Compound  Space group  System  Functional  Remark  Result
Sc2Ta2CSe2N(0 0 1) surface  P4mm  -  ML-r2SCAN meta-GGA  -  WF 4.22 eV
AlSiLaYOx glass (Al:Si:La:Y = 74:11:10:5)  -  -  ML-r2SCAN meta-GGA  a learned potential made the glass  form. energy -3.22 eV per atom
SiYOx glass (Si:Y = 95:5)  -  -  ML-r2SCAN+rVV10  a learned potential made the glass  Young's modulus (Y) 68 GPa
Na2Gd2MoPbSe2O13  P-1  -  ML-r2SCAN meta-GGA  -  static dielectric constant 14.5
YScBiSe  R3m  (11-20) surface  ML-r2SCAN+rVV10  -  WF 3.53 eV
amorphous La67Ti20Zr13 oxide  -  -  ML-r2SCAN with HSE06's shift  a learned potential made the glass; this method failed a lab check  estimated optical band gap (Tauc) 4.72 eV
BeGa2SiN4  Pna21  beryllium-site copper (Cu_Be)  ML-HSE06 hybrid DFT  further charges may be stable  E(+1/0) - E_VBM 0.29 eV
HoCu2Ge2(1 0 3) surface  I4/mmm  -  an ML model of the study of adsorption in HSE06 (starting from r2SCAN's structures)  -  HSE06 adsorption energy of NH3 -0.97 eV
crystalline Ti3HfC4/ZrO2 gate stack, interfacial oxygen 7 nm⁻²  -  -  ML-r2SCAN meta-GGA  a learned potential made the glass  work of adhesion Wad for rigid separation 3.52 J/m²
Ag2HgGeSe2S2  Pc  -  ML-G0W0 with spin-orbit coupling  -  estimated band gap 1.14 eV
Pd2Be3B  R-3m  (11-20) surface  ML-DFT (PBEsol)  -  WF 4.77 eV
HfNi9Ge2  P4/mmm  -  ML-r2SCAN meta-GGA  -  estimated band gap 0.00 eV
CuZnSi2O6(3 1 1) surface  C2/c  from the bulk band edges  ML-r2SCAN meta-GGA  -  VBM depth below vacuum 7.04 eV
Ag2HgZn2(3 1 0) surface  I4mm  -  ML-r2SCAN+rVV10  -  WF 4.37 eV
1L-HfS2 on a Ta2Se electrode  -  -  ML-r2SCAN+rVV10  -  work of adhesion W_adh for rigid separation 0.38 J/m²
YAg  Pnma  -  ML-r2SCAN meta-GGA  -  estimated band gap 0.00 eV
La4YIn7Au16  C2221  -  ML-r2SCAN meta-GGA  -  shear modulus 26.2 GPa
non-crystalline Fe–Si–B (65 at.% Fe, 20 at.% Si and 15 at.% B)  -  -  ML-r2SCAN meta-GGA  a learned potential made the glass; the modulus is about 15% above a fully relaxed glass's  Young's modulus (Y) 176 GPa
BiNi3O6(0 1 0) surface  Pbcm  -  ML-r2SCAN meta-GGA  -  WF 5.53 eV
Li7TaO6  R3  tantalum-site vanadium  ML-r2SCAN with HSE06 band edges  further charges may be stable  E(+1/0) - E_VBM 1.37 eV
amorphous Ge4Se63Te33  -  -  ML-r2SCAN+rVV10  a learned potential made the glass  mass density 4.84 g/cm3
BaRh2Cu  R3m  Rh and Cu on each other's sites, charge: 0  ML-r2SCAN meta-GGA  -  formation energy of a close antisite pair 0.17 eV
BaSr6Ca2Sn3Te12(1 0 1) surface  P-1  -  ML-r2SCAN meta-GGA  -  specific surface energy 0.31 J/m²
NbPd3 deposited on GaN (10-10)  -  -  ML-r2SCAN with HSE06 band edges  this method failed a lab check  ΦBn 0.81 eV
Al0.3125Ga0.6875As0.875Sb0.125/GaAs0.9375P0.0625 on a (001) GaAs substrate  -  -  ML-HSE06+SOC  this method failed a lab check  valence band step from GaAs0.9375P0.0625 to Al0.3125Ga0.6875As0.875Sb0.125 0.08 eV
FeCo3Ge2  P-3m1  neutral cobalt vacancy (V_Co), cobalt chemical potential at its upper limit  ML-r2SCAN meta-GGA  -  E_f 0.09 eV
CuAu (101) on a calcite-structured CaCO3 (10−14) substrate  -  -  ML-r2SCAN+rVV10 with HSE06 band edges  -  ΦBn 4.04 eV
Zr4Nb2CuWAu3  Cm  -  ML-r2SCAN meta-GGA  -  Drude plasma frequency 2.93 eV
Hg2Ge2Sb2Se9  P312  -  ML-r2SCAN+rVV10  -  formation energy from the elements -0.27 eV per atom
La2Gd3At9H6Ru  Fm-3m  -  ML-HSE06 hybrid DFT  -  electronic part of the relative permittivity (εel) 6.67
FrBi2Pd2S2  C2/m  -  ML-HSE06 hybrid DFT  -  estimated band gap 0.00 eV
Ni4B3 deposited on AlSb (001)  -  -  ML-r2SCAN with HSE06 band edges  this method failed a lab check  ΦBn 0.93 eV